Estimates for ideal, clean interfaces

- Pmmn TaNi3(100) on P42/mnm TaO2(100): ML-predicted r2SCAN+rVV10 ideal work of separation 2.6 J m⁻²
- 1:2 ordered perovskite barium magnesium niobate (101̄2) covered by half-Heusler VFeSb(110): ML-predicted r2SCAN+rVV10 ideal work of separation 1.5 J m⁻²
- Fm-3m AcH2(110) on I4/mcm W5Si3(110): ML-predicted r2SCAN+rVV10 ideal work of separation 1.7 J m⁻²
- trigonal lanthanum oxysulfide (0001) covered by rhombohedral RbSmS₂(0001): ML-predicted r2SCAN+rVV10 ideal work of separation 0.2 J m⁻²
- C15 MgCu₂(111) covered by CaCu5-type YCo₅(0001): ML-predicted r2SCAN+rVV10 ideal work of separation 4 J m⁻²
- cubic LaRu₂(100) covered by cubic LuRh₂(110): ML-predicted r2SCAN+rVV10 ideal work of separation 3.8 J m⁻²
- P6/mmm ThNi2(10-11) on Fm-3m Au(111): ML-predicted r2SCAN+rVV10 ideal work of separation 2.9 J m⁻²
- β-W(111) covered by cubic iron rhodium (100): ML-predicted r2SCAN+rVV10 ideal work of separation 5.5 J m⁻²
- rhombohedral nickel titanate (101̄1) covered by cubic YZn(100): ML-predicted r2SCAN+rVV10 (remark: this method failed a lab check: work of separation) ideal work of separation 2.4 J m⁻²
- orthorhombic yttrium orthoaluminate (100) covered by delafossite PtCoO₂(0001): ML-predicted r2SCAN+rVV10 (remark: this method failed a lab check: work of separation) ideal work of separation 2.7 J m⁻²
- orthorhombic Y₃Ge₄(001) covered by hcp thallium(101̄0): ML-predicted r2SCAN+rVV10 ideal work of separation 1.2 J m⁻²
- Ruddlesden-Popper Ca₃Ti₂O₇(110) covered by monoclinic Ni₅Ge₃(110): ML-predicted r2SCAN+rVV10 (remark: this method failed a lab check: work of separation) ideal work of separation 1.2 J m⁻²
- cubic ScPt₃(111) covered by tetragonal titanium diantimonide (112): ML-predicted r2SCAN+rVV10 ideal work of separation 2.9 J m⁻²
- rhombohedral cesium dichloroiodide (011̄2) covered by cubic calcium(110): ML-predicted r2SCAN+rVV10 (remark: this method failed a lab check: work of separation) ideal work of separation 2.7 J m⁻²
- rock salt-type potassium bromide (001) covered by strontium(111): ML-predicted r2SCAN+rVV10 (remark: this method failed a lab check: a work of adhesion's change between two substrates) ideal work of separation 0.2 J m⁻²
- spinel zinc rhodium oxide (100) covered by monoclinic gallium oxide (100): ML-predicted r2SCAN+rVV10 ideal work of separation 1.4 J m⁻²